A fitted model's guesses for known or invented materials

Q: What does ML-r²SCAN+rVV10 give for neutral V$_{S}$ in cubic Ba$_8$CS$_6$ (Fm$\bar{3}$m) (S-rich conditions)?
A: The formation enthalpy is 4.9 eV.

Task: estimate the ML-r2SCAN meta-GGA result for neutral V$_{Ti}$ in tetragonal CuTi$_4$Ge$_3$ (I4/mcm) (Ti-rich conditions).
Answer: formation enthalpy 2.3 eV

Task: estimate the ML-r²SCAN+rVV10 result for neutral V$_{O}$ in tetragonal NiLiNa$_2$O$_4$ (P4$_2$/mnm) (O-rich conditions).
Answer: formation enthalpy 1.0 eV

Q: What does ML-r2SCAN meta-GGA give for neutral V$_{As}$ in orthorhombic Y$_4$AsP$_3$ (Cmmm) (As-rich conditions)?
A: The formation enthalpy is 3.5 eV.